# Properties predicted by machine learning for materials that may not exist

When two-layer HfNbS4 is calculated with ML-r2SCAN+rVV10 (remark: this method failed a lab check), the work of separation is 0.325 J m⁻².

When K2SiTe3 (space group P21/c, #14) is calculated with ML-r2SCAN+rVV10, the G-modulus is 6.2 GPa.

When AuSn4(010) [Ccce] on a PtS2(0001) [P-3m1] substrate is calculated with ML-r2SCAN+rVV10 (remark: this method failed a lab check), the work of separation is 0.49 J m⁻².

We ran ML-r2SCAN+rVV10 with HSE06 band edges on 1L-PdSe2 in contact with TiC(100) (remark: this method failed a lab check) and found that its n-SBH is 0.93 eV.

We ran an ML model of a dielectric-dependent hybrid + SOC on the Sr0.5Ca0.5TiO3/NaTaO3 interface on a (001) BiGaO3 substrate (remark: this method failed a lab check) and found that its ΔEv (Sr0.5Ca0.5TiO3 relative to NaTaO3) is 0.53 eV.

We ran ML-HSE06 + SOC on the InAs/AlPSb (Sb fraction 0.875) interface on a (001) InP substrate (remark: this method failed a lab check) and found that its ΔEc (AlP0.125Sb0.875 relative to InAs) is 1.04 eV.

When the (100) facet of CuNiMoO5 (space group C2/c, #15) is calculated with ML-r2SCAN, the VBM depth below vacuum is 6.35 eV.

We ran ML-r2SCAN+rVV10 on P-6m2 WN(0001) on I4/mcm SrS2(001) (remark: this method failed a lab check) and found that its work of separation is 3.61 J m⁻².

When the Rh2O3(001) [Pbcn]/CaTiO3(010) [Pnma] interface is calculated with ML-r2SCAN+rVV10 with HSE06 band edges, the ΔEv (Rh2O3 relative to CaTiO3) is 0.99 eV.

When BeZrV2O8 (space group C2/c, #15) is calculated with ML-HSE06, the estimated band gap is 4.14 eV.

We ran ML-r2SCAN+rVV10 on two-layer Zr2PS2 (remark: this method failed a lab check) and found that its work of separation is 0.327 J m⁻².

We ran ML-r2SCAN with HSE06's shift on amorphous silicon hafnium oxynitride (Si0.79Hf0.21O0.633N0.911) (remark: a learned potential made the glass; this method failed a lab check) and found that its estimated Tauc-plot optical bandgap is 4.03 eV.

When TiPtO4 (space group Pbcn) is calculated with ML-HSE06, the estimated band gap is 2.37 eV.

We ran ML-r2SCAN on CoFeRhO4 (space group P4122, #91) (remark: without LO-TO splitting) and found that its highest phonon wavenumber at q = 0 (without LO–TO splitting) is 644 cm⁻¹.

When the MgSSe (Se fraction 0.1875)/AlGaAs (Al fraction 0.9375) interface on a (110) AlP substrate is calculated with ML-HSE06 + SOC (remark: this method failed a lab check), the ΔEc (Al0.9375Ga0.0625As relative to MgS0.8125Se0.1875) is -0.26 eV.

We ran an ML model of the study of a defect (r2SCAN, against HSE06's band edges) on the point defect Ir_Sn in Sn3SiO5 (space group P-6, #174) (remark: further charges may be stable) and found that its ΔEf of the defect at midgap under optimal growth conditions for its formation is 2.71 eV.